Neural-network predictions for known or invented materials (not simulated directly)

[ML-r²SCAN] Sr2ZnSnSe5 [Pc]: electronic permittivity by r2SCAN = 6.6
[ML-r2SCAN+rVV10 and HSE06] C16H12MnBr2O4 [Cmce]: electronic permittivity = 2.9
[ML-r²SCAN] Sc6Ga3WN11 [P-1]: electronic permittivity = 8
[ML-r²SCAN] Ba2Ti7O16 [R-3]: electronic permittivity = 6.2
[ML-HSE06] GdAc3S6 [P21/m]: electronic permittivity = 5.6
[ML-r²SCAN] Sn4Se7S [C2/m]: electronic permittivity = 9
[ML-HSE06, on the structure from r2SCAN] Nd6WO12 [R-3]: electronic permittivity in HSE06 = 4.1
[ML-r²SCAN] Be2ZnGe2OS6 [P-421m]: electronic permittivity = 5.1
[ML-HSE06] KAu3S2 [P-3m1]: electronic permittivity = 5.8
[ML-HSE06] NaTlCo2P6S18 [I-42m]: electronic permittivity = 5.0
[ML-HSE06] Rb2GeF6 [Fm-3m]: electronic permittivity = 1.9
[ML-HSE06] AlScF6 [R-3]: electronic permittivity = 2.0
[ML-r²SCAN] Zr3Cu4Bi2Sb2 [I-42m]: electronic permittivity = 21
[ML-r²SCAN] Li3GaAl2O6 [P-3m1]: electronic permittivity by r2SCAN = 3.1
[ML-HSE06] Bi3AsSe6 [P21/m]: electronic permittivity = 14
[ML-HSE06] PdAl2O5 [P-3m1]: electronic permittivity = 4.7
[ML-HSE06, on the structure from r2SCAN+U] Ge3H4C3O2 [P-6m2]: electronic permittivity = 3.6
[ML-r2SCAN+U and HSE06] La10Mg3Zn3O21 [C2/m]: electronic permittivity = 4.1
[ML-r2SCAN+U and HSE06] Cs2MnSiO4 [Pmn21]: electronic permittivity = 2.9
[ML-HSE06] K2Pb(IO3)6 [R-3]: electronic permittivity = 3.7
[ML-r²SCAN] Sc2SnO5 [P312]: electronic permittivity = 4.1
[ML-PBEsol+U] La2ZnO4 [P42/n]: electronic permittivity = 4.6
[ML-HSE06] Cu2Cd2O5 [Fdd2]: electronic permittivity = 6.2
[ML-r2SCAN+U+rVV10 and HSE06] S5H11MnBO6 [Cc]: electronic permittivity = 2.9
[ML-r2SCANh] Sr7(CN2)3F8 [P-1]: electronic permittivity = 2.6
[ML-r²SCAN] GeN4H10F6 [P21/c]: electronic permittivity by r2SCAN = 2.1
[ML-r²SCAN] Mg3SeS2 [Cc]: electronic permittivity by r2SCAN = 3.9
[ML-r²SCAN] LaAgTi2O6 [R32]: electronic permittivity by r2SCAN = 6.5
[ML-r²SCAN] Hf7Sc2Cu2WN14 [P-3m1]: electronic permittivity by r2SCAN = 10
[ML-r²SCAN] La4SbO4I [C2/m]: electronic permittivity by r2SCAN = 7.1
[ML-r²SCAN] La4C7 [P21/c]: electronic permittivity by r2SCAN = 11
[ML-HSE06] Rb4TeSe [P4/mmm]: electronic permittivity = 3.2